Machine-learning estimates, not calculations

| formula | space group | case | theory | remark | result |
|---|---|---|---|---|---|
| alpha-Al2O3 | R-3c | Se on O's site next to interstitial Cl | ML-HSE06 | - | E_bind (isolated defects minus complex) for E_F at the CBM 0.54 eV |
| yttrium oxide (Y2O3) | Ia-3, #206 | interstitial germanium (Ge_i) diffusion, bixbyite, q = +2 | surrogate r²SCAN | - | migration barrier 1.42 eV |
| hexagonal boron nitride | - | calcium-chlorine pair (Ca_B–Cl_i) | ML-estimated HSE06 | - | E_bind (isolated defects minus complex) for E_F at the VBM 0.76 eV |
| HZO (HfZrO4) | Pc, #7 | indium-nitrogen pair (In_Hf–N_i), ordered alloy structure | estimated HSE06 | shallow levels aren't counted | (1+/0) thermodynamic transition level above the valence band edge 2.21 eV |
| nickel monosilicide (NiSi) | Pnma, #62 | migration of the Pd_Si–V_Si pair, orthorhombic | ML-estimated r²SCAN | - | migration barrier 1.7 eV |
| diamond-cubic Ge | Fd-3m | Na on Ge's site next to interstitial Be | surrogate HSE06 | - | E_bind (isolated defects minus complex) for neutral pair from neutral constituents 2.4 eV |
| zircon-type hafnium silicate | - | nitrogen-tellurium pair (N_O–Te_O) | estimated HSE06 | shallow levels aren't counted | (3+/2+) thermodynamic transition level below the conduction band edge 5.71 eV |
| silicon (Si) | Fd-3m, #227 | interstitial zinc (Zn_i) diffusion, diamond-cubic, q = +1 | ML-estimated r²SCAN | - | migration barrier 0.4 eV |
| monoclinic zirconia | P2_1/c, #14 | gallium-oxygen pair (Ga_O–O_i) | ML-HSE06 | shallow levels aren't counted | (2-/3-) thermodynamic transition level above the valence band edge 3.84 eV |
| zinc-blende GaAs | F-43m | La on Ga's site next to Mn on Ga's site | surrogate HSE06 | - | E_bind (isolated defects minus complex) for E_F at midgap 0.1 eV |
| alpha-tin monoxide | - | fluorine-nitrogen pair (F_O–N_i) | ML-predicted HSE06 | shallow levels aren't counted | (2+/0) thermodynamic transition level above the valence band edge 0.02 eV |
| 2H-molybdenum disulfide | P6_3/mmc, #194 | indium-tantalum pair (In_Mo–Ta_Mo) | estimated HSE06 | shallow levels aren't counted | (2-/3-) thermodynamic transition level above the valence band edge 0.88 eV |
| α-quartz silica | P3_221, #154 | aluminum-vacancy pair (Al_Si–V_Si) | ML-estimated HSE06 | shallow levels aren't counted | (0/1-) thermodynamic transition level above the valence band edge 2.16 eV |
| wurtzite gallium nitride | - | chlorine-indium pair (Cl_N–In_Ga) | ML-predicted HSE06 | - | E_bind (isolated defects minus complex) for E_F at the CBM 0.25 eV |
| HfO2 | Pca21 | Fe on Hf's site next to Y on Hf's site | surrogate HSE06 | shallow levels aren't counted | (0/1-) thermodynamic transition level above the valence band edge 1.08 eV |
| C | Fd-3m | As on C's site next to interstitial vanadium (V, which isn't a vacancy) | ML-predicted HSE06 | shallow levels aren't counted | (1+/0) thermodynamic transition level above the valence band edge 3.06 eV |
| tungsten disulfide (WS2) | P6_3/mmc, #194 | interstitial indium (In_i) diffusion, bulk 2H, q = +3 | ML-predicted HSE06 | - | migration barrier 1.36 eV |
| wurtzite ZnO | P63mc | C on Zn's site next to Sn on Zn's site | surrogate HSE06 | shallow levels aren't counted | (1+/0) thermodynamic transition level above the valence band edge 2.32 eV |
| silicon carbide (SiC) | F-43m, #216 | interstitial copper (Cu_i) diffusion, 3C, q = 0 | ML-estimated HSE06 | - | migration barrier 1.49 eV |
| w-aluminum nitride | - | aluminum-sulfur pair (Al_N–S_N) | ML-HSE06 | - | E_bind (isolated defects minus complex) for Al_N[1-] + S_N[1+] → (Al_N-S_N)[0] 0.71 eV |
| fcc iridium | - | vacancy-mediated Cl diffusion on the Ir sublattice | ML-r²SCAN | - | migration barrier 1.72 eV |
| disilicon dinitride oxide (Si2N2O) | Cmc2_1, #36 | lanthanum-magnesium pair (La_Si–Mg_Si) | ML-predicted HSE06 | - | E_bind (isolated defects minus complex) for E_F at the CBM -1.17 eV |
| β-Si3N4 | P63/m | Li on Si's site next to Mg on Si's site | estimated HSE06 | - | E_bind (isolated defects minus complex) for E_F at midgap -1.86 eV |
| C-type scandium oxide | - | germanium-indium pair (Ge_Sc–In_Sc) | ML-estimated HSE06 | - | E_bind (isolated defects minus complex) for neutral pair from neutral constituents 0.08 eV |
| calcium fluoride (CaF2) | Fm-3m, #225 | migration of the Cl_F–V_F pair, fluorite-type, q = -1 | surrogate r²SCAN | - | migration barrier 2.96 eV |
| zinc blende indium phosphide | F-43m, #216 | nitrogen-vacancy pair (N_P–V_In) | estimated HSE06 | - | E_bind (isolated defects minus complex) for neutral pair from neutral constituents 0.16 eV |
| zinc blende SiGe | - | lanthanum-phosphorus pair (La_Ge–P_Si), ordered alloy structure | surrogate HSE06 | shallow levels aren't counted | (1+/0) thermodynamic transition level above the valence band edge 0.22 eV |
| zircon-type ZrSiO4 | - | iron-vacancy pair (Fe_Si–V_O) | ML-estimated HSE06 | - | E_bind (isolated defects minus complex) for Fe_Si[1-] + V_O[1+] → (Fe_Si-V_O)[0] 2.22 eV |
| zinc sulfide (ZnS) | F-43m, #216 | interstitial antimony (Sb_i) diffusion, zinc-blende, q = -1 | estimated r²SCAN | - | migration barrier 0.74 eV |
| lanthanum aluminate (LaAlO3) | R-3c, #167 | interstitial arsenic (As_i) diffusion, rhombohedral, q = +3 | ML-estimated r²SCAN | - | migration barrier 1.98 eV |
| hexagonal La2O3 | P-3m1 | C on O's site next to a vacancy of La | ML-estimated HSE06 | shallow levels aren't counted | (3-/4-) thermodynamic transition level above the valence band edge 3.93 eV |
| anatase TiO2 | I41/amd | Y on Ti's site next to interstitial vanadium (V, which isn't a vacancy) | ML-predicted HSE06 | - | E_bind (isolated defects minus complex) for Y_Ti[1-] + vanadium_i[2+] → (Y_Ti-vanadium_i)[1+] 0.29 eV |